Surrogate-model predictions

ML-HSE06 run on 4H-SiC, F on the C sublattice next to one O atom in place of a host C atom finished: binding energy of the pair in charge state +2 = 0.57 eV
ML-estimated HSE06 run on zinc-blende GaAs, Si on the As sublattice in the first coordination shell of Li at an interstitial site finished: energy released by the reaction Si_As(-1) + Li_i(+1) → Si_As–Li_i(0) = 0.37 eV
ML-predicted HSE06 run on hexagonal La2O3, Ti atom occupying a La site beside substitutional Al on the La sublattice finished: binding energy (positive if they attract) (Al_La(+1) + Ti_La(+1) → Al_La–Ti_La(+2)) = 0.15 eV
estimated HSE06 run on rutile SnO2 in P42/mnm, W atom occupying a Sn site next to a Cl interstitial finished: binding energy (positive if they attract) (W_Sn(+1) + Cl_i(+1) → W_Sn–Cl_i(+2)) = -0.02 eV
surrogate HSE06 run on bulk 2H-WS2, Be_W-Ti_W pair finished: binding energy when E_F lies at the valence band's top = 0.54 eV
ML-estimated HSE06 run on rutile GeO2 in P42/mnm, Mn on Ge's site next to interstitial vanadium (V, which isn't a vacancy) finished: pairing energy (neutral pair from neutral constituents, positive means attraction) = 2.44 eV
ML-predicted HSE06 run on HfZrO4 in Pc, Ag_Zr-Ta_Hf complex, an ordered alloy finished: stabilization energy of the pair in Ag_Zr(+1) + Ta_Hf(+1) → Ag_Zr–Ta_Hf(+2) = 0.1 eV
ML-predicted HSE06 run on quartz (SiO2) in P3221, K on the Si sublattice adjacent to the O vacancy finished: charge-conserving binding energy for K_Si(-3) + v_O(0) → K_Si–v_O(-3) = 1.56 eV
surrogate HSE06 run on cubic CaF2, Lu at a Ca site paired with a Be interstitial finished: stabilization energy of the pair in Lu_Ca(0) + Be_i(0) → Lu_Ca–Be_i(0) = 0.45 eV
ML-predicted HSE06 run on monoclinic ZrO2, nearest-neighbor pair of strontium substituting for zirconium and indium at a zirconium site finished: energy gain upon In_Zr(-1) + Sr_Zr(0) → In_Zr–Sr_Zr(-1) = 0.7 eV
ML-estimated HSE06 run on α-Al2O3, Ca on the Al site paired with Li substituting for Al finished: binding energy (attraction positive) for Ca_Al(-1) + Li_Al(0) → Ca_Al–Li_Al(-1) = 1.06 eV
ML-predicted HSE06 run on β-Ga2O3 in C2/m, Zr_Ga-Ni_i complex finished: energy gain upon Zr_Ga(+1) + Ni_i(+1) → Zr_Ga–Ni_i(+2) = -0.5 eV
ML-HSE06 run on anatase TiO2, single La atom replacing Ti with Se occupying one O site as its nearest neighbour finished: Fermi-level-dependent binding energy at mid-gap = 0.44 eV
estimated HSE06 run on wurtzite GaN in P63mc, Cr atom at an interstitial site beside Ca substituting for Ga finished: energy gain upon Ca_Ga(-1) + Cr_i(+2) → Ca_Ga–Cr_i(+1) = 1.5 eV
estimated HSE06 run on 2H-MoS2 in P63/mmc, Ti atom occupying a Mo site paired with interstitial Cr finished: binding energy (positive if they attract) (between neutral defects) = 3.38 eV
ML-predicted HSE06 run on zinc-blende AlAs, cadmium at an aluminum site next to substitutional tellurium on the arsenic sublattice finished: binding energy (positive if they attract) (Cd_Al(-1) + Te_As(+1) → Cd_Al–Te_As(0)) = 0.53 eV
surrogate HSE06 run on wurtzite AlN, complex of gallium at a nitrogen site and a vacancy on the nitrogen site finished: binding energy of the complex formed via Ga_N(-2) + v_N(-1) → Ga_N–v_N(-3) = 0.99 eV
surrogate HSE06 run on monoclinic HfO2, nearest-neighbour configuration of Sr on the Hf sublattice and Mn substituting for Hf finished: E_B (neutral) = 1.06 eV
surrogate HSE06 run on diamond cubic Si in Fd-3m, interstitial Cl beside Br replacing a Si atom finished: binding energy (Fermi level at the conduction band's bottom) = 1.79 eV
ML-predicted HSE06 run on SiGe, ordered as zinc blende (the real alloy is random), S on Si's site next to interstitial O finished: fixed-charge binding energy (q = +1) = 0.33 eV
ML-estimated HSE06 run on diamond, nearest-neighbor pair of lithium at a carbon site and arsenic in place of one carbon atom finished: E_B (neutral) = 7.29 eV
estimated HSE06 run on bixbyite In2O3, F_O-Ni_i complex finished: binding energy with pair and constituents neutral = 0.14 eV
ML-predicted HSE06 run on ZnTe in F-43m, nearest-neighbour pair of Ag substituting for Zn and Mg at a site normally held by Zn finished: E_B (neutral) = 0.06 eV
estimated HSE06 run on β-Si3N4 in P63/m, Te at a site normally held by N immediately neighbouring the Sn-on-Si substitution finished: binding energy of the pair in charge state -2 = 1.44 eV
surrogate HSE06 run on bixbyite Sc2O3, Mn_Sc-Si_Sc complex finished: binding energy (positive if they attract) (Mn_Sc(-1) + Si_Sc(+1) → Mn_Sc–Si_Sc(0)) = 0.49 eV
ML-estimated HSE06 run on InGaZnO4 in P2/m, La_Ga-Re_Zn complex, an ordered alloy finished: binding energy with pair and constituents neutral = 0.16 eV
ML-estimated HSE06 run on hafnon, HfSiO4, C on Si's site next to Ta on Hf's site finished: energy gain upon C_Si(0) + Ta_Hf(0) → C_Si–Ta_Hf(0) = 0.36 eV
estimated HSE06 run on germanium, nearest-neighbor pair of an iron interstitial and chlorine on the germanium site finished: binding energy for all-neutral constituents = 1.1 eV
surrogate HSE06 run on zinc-blende GaSb, nearest-neighbor pair of a magnesium atom occupying a gallium site and lanthanum at a gallium site finished: fixed-charge binding energy (q = -1) = 0.02 eV
ML-predicted HSE run on zinc-blende InP in F-43m, Cd on In's site next to interstitial vanadium (V, which isn't a vacancy) finished: complex binding energy (positive means attraction) for neutral defects = 1.85 eV
ML-HSE06 run on rhombohedral LaAlO3 in R-3c, Lu on the La site next to a C atom at an interstitial site finished: association energy for Lu_La(0) + C_i(-2) → Lu_La–C_i(-2) = 0.38 eV
ML-predicted HSE06 run on Si2N2O in Cmc21, Nb substituting for Si immediately neighbouring Li occupying one Si site finished: complex binding energy, Li_Si(-1) + Nb_Si(+1) → Li_Si–Nb_Si(0) = 1.69 eV